Machine-learning estimates, not calculations

compound, space group, case, method, remark, result
2H-AlN, -, Mn on the Al sublattice directly beside a single Sn atom replacing Al, estimated HSE06, -, binding energy when E_F lies at mid-gap 0.61 eV
beta-Ga2O3, C2/m, F_O-Re_Ga pair, ML-predicted HSE06, shallow levels aren't counted, transition level above valence band (+4/+3) 1.17 eV
sinoite (Si2N2O), -, nearest-neighbour configuration of Ta occupying one Si site and a single Si interstitial, ML-estimated HSE06, shallow levels aren't counted, transition level above valence band (+1/-1) 3.88 eV
monoclinic HfO2, -, Ta on Hf's site next to W on Hf's site, surrogate HSE06, -, defect-pair binding energy for Ta_Hf(+1) + W_Hf(+1) → Ta_Hf–W_Hf(+2) -0.12 eV
diamond (C), -, substitutional B on the C site as a nearest neighbour of the N_i defect, ML-HSE06, shallow levels aren't counted, transition level below conduction band (-1/-2) 0.77 eV
SiC, F-43m, "Li_Si-V_Si pair carrying total charge -2, 3C", estimated r2SCAN, -, migration barrier 3.8 eV
CoSi2, Fm-3m, "substitutional Ni on the Co sublattice diffusing with a Co vacancy, fluorite-type", estimated r2SCAN, -, migration barrier 2.57 eV
c-Si, -, nearest-neighbor pair of an O_i interstitial and substitutional O on the Si sublattice, surrogate HSE06, shallow levels aren't counted, distance of the +1/0 level below the conduction band 0.75 eV